Predictions of a model fitted to DFT for materials that may not exist (not simulated directly):

Crystal, Functional, ΦBn [eV]
Ca(001) on CeO2(110) (fluorite structure), ML-r2SCAN+rVV10 with HSE06 band edges, 0.61
Os(0001) in contact with LiNbO₃(112̄0) (lithium niobate type), ML-r2SCAN+rVV10 with HSE06 band edges, 1.36
Zn(0001) in contact with Sn-terminated SrSnO₃(010) (orthorhombic perovskite type), ML-r2SCAN+rVV10 with HSE06 band edges, 0.75
Sn(100) in contact with CaF₂(110) (fluorite type), ML-r2SCAN+rVV10 with HSE06 band edges, 4.35